Machine-learning estimates, not calculations

formula & symmetry & case & method & result \\
\hline
hexagonal La2O3 & P-3m1 & complex of substitutional Sr on the La sublattice and a Ni interstitial & surrogate HSE06 & binding energy evaluated at mid-gap 0.38 eV \\
3C-SiC & - & first-neighbour pair formed by one P atom in place of a host Si atom and the Be-on-Si substitution & estimated HSE06 & binding energy (positive if they attract) (Be_Si(-2) + P_Si(+1) → Be_Si–P_Si(-1)) 0.97 eV \\
crystalline InGaZnO4, with Ga and Zn ordered in rows & - & 1NN complex of substitutional Ge on the In site with substitutional Al on the Zn site & ML-HSE06 & binding energy (positive if they attract) (Al_Zn(+1) + Ge_In(+1) → Al_Zn–Ge_In(+2)) -0.31 eV \\
cubic Sc2O3 & - & Al on Sc's site next to Cl on O's site & ML-HSE06 & binding energy for Al_Sc(+1) + Cl_O(+2) → Al_Sc–Cl_O(+3) 0.9 eV \\
baddeleyite-type HfO2 & - & nearest-neighbour configuration of a single N atom replacing O and a vacancy on the Hf sublattice & ML-estimated HSE06 & association energy for N_O(+1) + v_Hf(0) → N_O–v_Hf(+1) 5.13 eV \\
bulk 2H-WSe2 & - & Sn on W's site next to Zn on W's site & ML-HSE06 & binding energy (positive if they attract) (Sn_W(-1) + Zn_W(-2) → Sn_W–Zn_W(-3)) -0.52 eV \\
HfZrO4 & Pc & Cd on Zr's site next to P on Hf's site, an ordered alloy & estimated HSE06 & binding energy evaluated at mid-gap 0.82 eV \\
monoclinic Ga2O3 & - & one O atom in an interstitial position in the first coordination shell of the Li interstitial & ML-predicted HSE06 & binding energy (positive if they attract) (Li_i(+1) + O_i(0) → Li_i–O_i(+1)) 0.31 eV \\
zinc-blende GaAs & F-43m & C on Ga's site next to Zr on Ga's site & ML-HSE06 & binding energy (Fermi level at the conduction band's bottom) 0.71 eV \\
2H-WS2 & - & vacancy on the W site beside Ge replacing a W atom & surrogate HSE06 & binding energy in the neutral charge state 0.63 eV \\
cubic CdTe & - & Ga_Cd-Co_i pair & surrogate HSE06 & pair binding energy at total charge 0 -0.22 eV \\
diamond & - & complex of an extra, interstitial chromium atom and a hydrogen interstitial & estimated HSE06 & stabilization energy of the pair in Cr_i(+1) + H_i(-1) → Cr_i–H_i(0) 3.37 eV \\
fluorite CaF2 & - & O on F's site next to Sc on Ca's site & ML-estimated HSE06 & charge-conserving binding energy for O_F(-1) + Sc_Ca(0) → O_F–Sc_Ca(-1) 0.38 eV \\
bulk 2H-MoS2 & - & substitutional W on the Mo site immediately neighbouring the W_Mo substitutional defect & ML-estimated HSE06 & binding energy for W_Mo(0) + W_Mo(0) → W_Mo–W_Mo(0) -0.17 eV \\
monoclinic ZrO2 & P21/c & Ge on Zr's site next to interstitial Be & surrogate HSE06 & binding energy of the pair in charge state +2 0.66 eV \\
cubic AlAs & - & Ca on Al's site next to Lu on Al's site & ML-HSE06 & complex binding energy, Ca_Al(+1) + Lu_Al(0) → Ca_Al–Lu_Al(+1) 0.05 eV \\